A fitted model's guesses for real and hypothetical materials (not simulated directly):

With ML-DFT (r2SCAN), we obtain for Rh3Zr7 [P63mc] an interband ε2 (1.25 eV) of 40.

With ML-DFT (r2SCAN), we obtain for RuLaSr3 [P-1] an interband ε2 (3 eV) of 6.8.

Calculations on CdK2Rb2As2 [R-3m] with ML-r²SCAN + spin-orbit coupling yield a valence spin splitting coefficient α of 0.000 eV Å.

Calculations on VAl2FeO6 [R3] with ML-r²SCAN+U yield a lead of parallel spins over the best other order of -53 meV per magnetic atom.